# Estimates from a network trained on simulations for possibly hypothetical materials

| formula | method | remark | result |
|---|---|---|---|
| PbTiO3/LaAl0.5In0.5O3 on LSAT(001) | an ML model of a dielectric-dependent hybrid+SOC | this method failed a lab check | conduction band lineup (LaAl0.5In0.5O3 measured from PbTiO3) 2.79 eV |
| PbSnO3/LaAl0.5Y0.5O3 on SrTiO3(001) | an ML model of a dielectric-dependent hybrid+SOC | this method failed a lab check | conduction band lineup (LaAl0.5Y0.5O3 measured from PbSnO3) 2.99 eV |
| β-AlGaO3–β-AlIn0.25Ga0.75O3 heterointerface on a (010) β-AlIn0.25Ga0.75O3 substrate | an ML model of a dielectric-dependent hybrid+SOC | this method failed a lab check | conduction band lineup (β-AlIn0.25Ga0.75O3 measured from β-AlGaO3) -0.50 eV |
| Sr0.5Pb0.5HfO3–KTaO3 heterointerface on a (001) LaGaO3 substrate | an ML model of a dielectric-dependent hybrid+SOC | this method failed a lab check | conduction band lineup (KTaO3 measured from Sr0.5Pb0.5HfO3) -1.28 eV |
| KNbO3/BiScO3 on BiGa0.75In0.25O3(001) | an ML model of a dielectric-dependent hybrid+SOC | this method failed a lab check | conduction band lineup (BiScO3 measured from KNbO3) 1.44 eV |
| PbSnO3–SrZrO3 heterointerface on a (001) BaHf0.5Sn0.5O3 substrate | an ML model of a dielectric-dependent hybrid+SOC | this method failed a lab check | conduction band lineup (SrZrO3 measured from PbSnO3) 1.97 eV |
| La0.5Bi0.5Sc0.5Y0.5O3–BaSnO3 heterointerface on a (001) BaHf0.25Sn0.75O3 substrate | an ML model of a dielectric-dependent hybrid+SOC | this method failed a lab check | conduction band lineup (BaSnO3 measured from La0.5Bi0.5Sc0.5Y0.5O3) -2.28 eV |
| β-Al0.5In0.5GaO3–β-Al1.5In0.5O3 heterointerface on a (010) β-Ga2O3 substrate | an ML model of a dielectric-dependent hybrid+SOC | this method failed a lab check | conduction band lineup (β-Al1.5In0.5O3 measured from β-Al0.5In0.5GaO3) 0.94 eV |
| KTaO3/La0.5Y0.5ScO3 on KNbO3(001) | an ML model of a dielectric-dependent hybrid+SOC | this method failed a lab check | conduction band lineup (La0.5Y0.5ScO3 measured from KTaO3) 2.64 eV |
| β-Al1.25In0.25Ga0.5O3/β-In0.5Ga1.5O3 on β-Ga2O3(−201) | an ML model of a dielectric-dependent hybrid+SOC | this method failed a lab check | conduction band lineup (β-In0.5Ga1.5O3 measured from β-Al1.25In0.25Ga0.5O3) -0.92 eV |
| BaSn0.5Ge0.5O3–LaScO3 heterointerface on a (001) K0.5Ag0.5Ta0.75Sb0.25O3 substrate | an ML model of a dielectric-dependent hybrid+SOC | this method failed a lab check | conduction band lineup (LaScO3 measured from BaSn0.5Ge0.5O3) 3.95 eV |
| KTaO3–AgTaO3 heterointerface on a (001) Sr0.5Pb0.5Hf0.25Ti0.75O3 substrate | an ML model of a dielectric-dependent hybrid+SOC | this method failed a lab check | conduction band lineup (AgTaO3 measured from KTaO3) 0.19 eV |
| β-Al0.25In0.25Ga1.5O3/β-Al1.5Ga0.5O3 on β-Ga2O3(001) | an ML model of a dielectric-dependent hybrid+SOC | this method failed a lab check | conduction band lineup (β-Al1.5Ga0.5O3 measured from β-Al0.25In0.25Ga1.5O3) 1.25 eV |
| PbHfO3/BaSnO3 on KNbO3(001) | an ML model of a dielectric-dependent hybrid+SOC | this method failed a lab check | conduction band lineup (BaSnO3 measured from PbHfO3) -0.77 eV |
| β-In0.25Ga1.75O3–β-In0.5Ga1.5O3 heterointerface on a (−201) β-Al0.5In0.5GaO3 substrate | an ML model of a dielectric-dependent hybrid+SOC | this method failed a lab check | conduction band lineup (β-In0.5Ga1.5O3 measured from β-In0.25Ga1.75O3) -0.04 eV |
| KTa0.5Sb0.5O3–NaTa0.5Sb0.5O3 heterointerface on a (001) SrTiO3 substrate | an ML model of a dielectric-dependent hybrid+SOC | this method failed a lab check | conduction band lineup (NaTa0.5Sb0.5O3 measured from KTa0.5Sb0.5O3) -0.04 eV |
| Ba0.5Sr0.5Zr0.75Hf0.25O3–Sr0.5Ca0.5Zr0.75Ti0.25O3 heterointerface on a (001) SrZrO3 substrate | an ML model of a dielectric-dependent hybrid+SOC | this method failed a lab check | conduction band lineup (Sr0.5Ca0.5Zr0.75Ti0.25O3 measured from Ba0.5Sr0.5Zr0.75Hf0.25O3) -0.79 eV |
| β-Al0.25In0.5Ga1.25O3–β-Al1.25In0.5Ga0.25O3 heterointerface on a (010) β-In0.5Ga1.5O3 substrate | an ML model of a dielectric-dependent hybrid+SOC | this method failed a lab check | conduction band lineup (β-Al1.25In0.5Ga0.25O3 measured from β-Al0.25In0.5Ga1.25O3) 0.65 eV |
| K0.5Na0.5TaO3–BaGeO3 heterointerface on a (001) Ba0.5Sr0.5Hf0.25Sn0.75O3 substrate | an ML model of a dielectric-dependent hybrid+SOC | this method failed a lab check | conduction band lineup (BaGeO3 measured from K0.5Na0.5TaO3) -1.91 eV |
| NaTaO3/KTa0.5Nb0.5O3 on YInO3(001) | an ML model of a dielectric-dependent hybrid+SOC | this method failed a lab check | conduction band lineup (KTa0.5Nb0.5O3 measured from NaTaO3) -0.71 eV |
| β-Al0.25Ga1.75O3/β-Sc2O3 on β-Al0.5Ga1.5O3(001) | an ML model of a dielectric-dependent hybrid+SOC | this method failed a lab check | conduction band lineup (β-Sc2O3 measured from β-Al0.25Ga1.75O3) 1.13 eV |
| KTaO3–LaGa0.75Sc0.25O3 heterointerface on a (001) LaInO3 substrate | an ML model of a dielectric-dependent hybrid+SOC | this method failed a lab check | conduction band lineup (LaGa0.75Sc0.25O3 measured from KTaO3) 2.42 eV |
| Ba0.5Pb0.5SnO3–KNbO3 heterointerface on a (001) KTa0.5Nb0.5O3 substrate | an ML model of a dielectric-dependent hybrid+SOC | this method failed a lab check | conduction band lineup (KNbO3 measured from Ba0.5Pb0.5SnO3) -0.42 eV |
| La0.5Bi0.5Al0.25Sc0.75O3–CaZrO3 heterointerface on a (001) Ca0.5Pb0.5HfO3 substrate | an ML model of a dielectric-dependent hybrid+SOC | this method failed a lab check | conduction band lineup (CaZrO3 measured from La0.5Bi0.5Al0.25Sc0.75O3) 1.23 eV |
| β-Ga2O3–β-Al0.25In0.5Ga1.25O3 heterointerface on a (001) β-In0.25Ga1.75O3 substrate | an ML model of a dielectric-dependent hybrid+SOC | this method failed a lab check | conduction band lineup (β-Al0.25In0.5Ga1.25O3 measured from β-Ga2O3) -0.09 eV |
| PbZrO3–LaAl0.5Y0.5O3 heterointerface on a (001) KTaO3 substrate | an ML model of a dielectric-dependent hybrid+SOC | this method failed a lab check | conduction band lineup (LaAl0.5Y0.5O3 measured from PbZrO3) 2.79 eV |
| LaLuO3–KTaO3 heterointerface on a (001) SrTiO3 substrate | an ML model of a dielectric-dependent hybrid+SOC | this method failed a lab check | conduction band lineup (KTaO3 measured from LaLuO3) -3.34 eV |
| BiAl0.25Sc0.75O3–KNbO3 heterointerface on a (001) Ba0.5Sr0.5Sn0.25Ge0.75O3 substrate | an ML model of a dielectric-dependent hybrid+SOC | this method failed a lab check | conduction band lineup (KNbO3 measured from BiAl0.25Sc0.75O3) -1.30 eV |
| β-Al0.75In0.5Ga0.75O3/β-Al1.5Ga0.5O3 on β-Ga2O3(001) | an ML model of a dielectric-dependent hybrid+SOC | this method failed a lab check | conduction band lineup (β-Al1.5Ga0.5O3 measured from β-Al0.75In0.5Ga0.75O3) 1.20 eV |
| β-AlGaO3–β-Al1.5Ga0.5O3 heterointerface on a (010) β-Lu0.25Ga1.75Se3 substrate | an ML model of a dielectric-dependent hybrid+SOC | this method failed a lab check | conduction band lineup (β-Al1.5Ga0.5O3 measured from β-AlGaO3) 0.41 eV |
| Ba0.5Pb0.5HfO3–Ba0.5Sr0.5HfO3 heterointerface on a (001) SrZrO3 substrate | an ML model of a dielectric-dependent hybrid+SOC | this method failed a lab check | conduction band lineup (Ba0.5Sr0.5HfO3 measured from Ba0.5Pb0.5HfO3) 0.97 eV |
| β-Al0.25Ga1.75O3–β-Al0.75In0.5Ga0.75O3 heterointerface on a (001) β-Al1.5In0.25Ga0.25O3 substrate | an ML model of a dielectric-dependent hybrid+SOC | this method failed a lab check | conduction band lineup (β-Al0.75In0.5Ga0.75O3 measured from β-Al0.25Ga1.75O3) -0.21 eV |